A machine-learned model estimated all of the following values to approximate the stated functional; they are not calculations or measurements. Some random noise has been added.

Checked the ML-estimated HSE06 defect-pair binding energy (all species neutral, positive for attraction) for the nearest-neighbour configuration of the As monovacancy and the W-on-Ga substitution in InGaAs2 and got -0.2 eV.
The value we adopt for the ML-estimated HSE06 neutral binding energy (referenced to the two isolated neutral defects, positive if pairing is favoured) of C substituting for Te and the Hf adatom in adjacent positions in the monolayer MoTe2 lattice is about 0.71 eV.
According to ML-estimated HSE06, the neutral binding energy (referenced to the two isolated neutral defects, positive if pairing is favoured) for the Cl interstitial directly beside a single C atom replacing O in α-Al2O3 equals 3.1 eV.
The binding energy (neutral pair relative to its separate neutral parts, positive if bound) for Pd at a site normally held by In adjacent to Li at an interstitial site in InP, according to ML-estimated HSE06, is about 0.57 eV.
Modelling the W_Hf substitutional defect and the C-on-O substitution on neighbouring sites in Hf0.5Zr0.5O2 in hafnia's polar orthorhombic form, with Hf and Zr in alternate (001) planes with ML-estimated HSE06, one finds that the neutral complex binding energy is 1.1 eV.
With the ML-estimated HSE06 functional, the pair binding energy (energy of the isolated neutral defects minus that of the neutral pair) for La substituting for Y in the first coordination shell of the Li-on-Y substitution in Y2O3 (Ia-3) works out to 0.5 eV.
The ML-estimated HSE06 value of the pairwise binding energy for Mn on the Sn sublattice in the first coordination shell of Cr occupying one Sn site in SnO (P4/nmm) (remark: all defects neutral) is 0.64 eV.
For Si at a site normally held by W in the first coordination shell of an extra Pd atom between lattice sites in bulk 2H-WS2, the neutral binding energy (referenced to the two isolated neutral defects, positive if pairing is favoured) expected from ML-estimated HSE06 is 1.6 eV.
The value we adopt for the ML-estimated HSE06 association energy (energy released on pairing, with all species neutral) of W at a site normally held by In and one Cu atom in an interstitial position on neighbouring sites in In0.5Ga0.5As, with In and Ga in alternate (001) planes (the real alloy is mostly random) is 0.07 eV.
The value we adopt for the ML-estimated HSE06 binding energy (separated minus paired, all defects neutral) of the first-neighbour pair formed by the Pd interstitial and a single Sc interstitial in wurtzite AlN is 2.4 eV.
We consider a single vanadium interstitial directly beside Pd at an interstitial site in zinc-blende CdTe (remark: all defects neutral), for which the ML-estimated HSE06 pairwise binding energy is 1.1 eV.
If ML-estimated HSE06 is used for a single Se atom replacing N paired with the N_i defect at nearest-neighbour distance in BN (F-43m), the resulting defect-pair binding energy (all species neutral, positive for attraction) is 2.9 eV.
ML-estimated HSE06 predicts the defect binding energy (pair and separate parts all uncharged, positive means bound) for the 1NN complex of the Pd_In substitutional defect with Ti on the In sublattice in InP (F-43m) to be 0.5 eV.
Going by ML-estimated HSE06, the defect-pair binding energy (all species neutral, positive for attraction) for substitutional Bi on the Se site next to the V_Se defect in bulk 2H-WSe2 should be about 0.0 eV.
Turning to H at a site normally held by S with the W interstitial as its nearest neighbour in bulk 2H-WS2, the ML-estimated HSE06 binding energy (separated minus paired, all defects neutral) amounts to 2.2 eV.
ML-estimated HSE06 puts the binding energy (neutral pair relative to its separate neutral parts, positive if bound) for one Na atom in place of a host Cu atom and one W atom in place of a host Cu atom side by side in Cu2O (Pn-3m) at about 0.9 eV.
